At the ML-DFT-r2SCAN level, amorphous Hf73Sr13Ta10Al4 oxide (remark: a learned potential made the glass) shows a static relative permittivity εr of 17.7. At the ML-r²SCAN+rVV10 level, hexagonal FrMgI3 (#194) shows an electron effective mass m* of 0.44 m0. At the ML-DFT-r2SCAN level, the (101) surface of tetragonal Au2HfGa (#87) shows a work function Φ of 4.66 eV. At the ML-DFT-HSE06 level, tetragonal BiCuSnO2S (#129) shows a predicted VBM–CBM gap of 1.13 eV. According to ML-DFT-r2SCAN, Ba2HfThW2N8 (Pmmm) has an electron effective mass m* of 0.51 m0. At the ML-r²SCAN+rVV10 level, P4/mmm potassium tetrachloroplatinate (100)/I4/mmm diplatinum silicide (100) (remark: this method failed a lab check) shows a work of separation per unit area of 0.27 J/m2. According to ML-DFT-r2SCAN, tetragonal ScZrSn4Rh3 (#129) has a ρ(300 K) of 45.8 uOhm cm. According to ML-DFT-r2SCAN, hexagonal Y6PtGa2 (#189) has a rigidity modulus of 29.9 GPa. At the ML-DFT-HSE06 level, monoclinic Y4Ta12O35S (#6) shows a predicted VBM–CBM gap of 2.99 eV. According to ML-DFT-r2SCAN, rhombohedral Hf2Rh3Ir (#166) has a bulk elastic modulus of 239 GPa. According to ML-DFT-r2SCAN, trigonal Zr9Ta3Zn4Ru16 (#162) has a ΔHf of -0.58 eV atom⁻¹. According to ML-DFT-r2SCAN, Ta2Cr3B4 (P21/c) has a predicted VBM–CBM gap of 0.00 eV. According to ML-DFT-PBEsol, the (001) surface of monoclinic Sc2O (#15) has a surface formation energy of 1.38 J/m2. At the ML-r²SCAN+rVV10 level, the Cd–Mg antisite pair in monoclinic MgHg2Cd2Se5 (#5) (charge: 0) shows a ΔE for site exchange of a nearby atom pair of -0.04 eV. At the ML-r²SCANh level, GaRe3O12 (R3m) (remark: without LO-TO splitting) shows a maximum zone-center phonon frequency (no LO-TO splitting) of 1090 cm^-1. According to ML-r²SCAN with HSE06 band edges, a vacant N site (Va_{N}) in monoclinic Sr2NbN3 (#15) (remark: further charges may be stable) has a trap level Et − Ev (+1/0) of 2.50 eV.